ML-r2SCAN+rVV10 gives Sr2Sn3PbF12 (R3) a m_h of 6 m_0. ML-r2SCAN gives EuSb(SeO₃)₄ (P2₁/c) a m_h of 12 m_0. ML-r2SCAN+rVV10 predicts that In₇GaSi₇S₂₃ (Fdd2) has a m_h of 5 m_0. ML-r2SCAN predicts that SmAl₃(BO₃)₄ (C2/c) has a m_h of 6 m_0. ML-r2SCAN+rVV10 gives K₃Na₃W₂O₉ (P4̄) a m_h of 21 m_0. ML-r2SCAN predicts that LiGdNi2F8 (I422) has a m_h of 18 m_0. ML-HSE06 with spin-orbit coupling where it matters, averaged at 300 K, over all directions gives LaMg₇Si₁₀As₁₉ (I2₁2₁2₁) (carriers: holes) an avg. m_h* at the HSE06 level of 0.6 m_0. ML-r2SCAN predicts that K₂Hf₂O₅ (C2/m) has a m_h of 3 m_0. ML-r2SCAN+rVV10 predicts that Al2Ag3Hg6BS12 (I-42m) has a m_h of 1.4 m_0. ML-r2SCAN predicts that BaPbOTe (C2/m) has a m_h of 0.9 m_0. ML-r2SCAN gives Cs₂YbMoO₄(PO₄) (Ibca) a m_h of 25 m_0. ML-r2SCAN predicts that Sc₄Zr₃O₁₂ (R3̄) has a m_h of 3.0 m_0. ML-r2SCAN+rVV10 gives K2TeBr6 (Fm-3m) a m_h of 1.4 m_0. ML-r2SCAN predicts that Ag₂Hf(AsO₄)₂ (P3̄) has a m_h of 8 m_0. ML-r2SCAN+rVV10 predicts that Hf5N5Cl3F2 (Ama2) has a m_h of 1.0 m_0. ML-r2SCAN predicts that Nd3RhSe6 (Pnnm) has a m_h of 0.8 m_0. ML-r2SCAN gives NaOCN (Ima2) a m_h of 4 m_0. ML-r2SCAN predicts that K3InGaP8H3S26 (P-1) has a m_h of 6 m_0. ML-r2SCAN+U predicts that BiP3O5 (P21/m) has a m_h of 0.8 m_0. ML-r2SCAN+U predicts that NaLi₃V₂Sb₄N₁₆ (P1) has a m_h of 2.7 m_0. ML-r2SCAN gives BaYTiAgS₁₂ (P1̄) a m_h of 1.9 m_0. ML-r2SCAN+rVV10 gives Cs₂RbAs₂Cl₉ (P3̄m1) a m_h of 1.1 m_0. ML-r2SCAN gives CsSc(SiO₃)₂ (C2/c) a m_h of 4 m_0. ML-r2SCAN+U gives Co₃Cu₂As₆PtO₂₃ (P1̄) a m_h of 12 m_0. ML-r2SCAN+rVV10 predicts that K₃YBi₂Se₆ (C2/m) has a m_h of 1.0 m_0. ML-r2SCAN predicts that Tl₂Ga₄O₉ (P31c) has a m_h of 5 m_0. ML-r2SCAN gives Be₁₅MoO₁₆ (I4̄2m) a m_h of 10 m_0. ML-r2SCAN predicts that La₂ZnPb₂Cl₂O₆ (I4̄m2) has a m_h of 1.4 m_0. ML-r2SCAN predicts that CeNp₃O₈ (Cmmm) has a m_h of 7 m_0. ML-r2SCAN+rVV10 gives YTl₂In₄Ga₂I₁₁ (I4/m) a m_h of 0.7 m_0. ML-r2SCAN, without spin-orbit coupling, averaged at 300 K, over all directions predicts that Cd₈Ge₈As₁₂P₃N (C2) has a ⟨m_h*⟩ of 0.3 m_0. ML-r2SCAN predicts that NaZnP6H4N15 (P21/c) has a m_h of 4 m_0.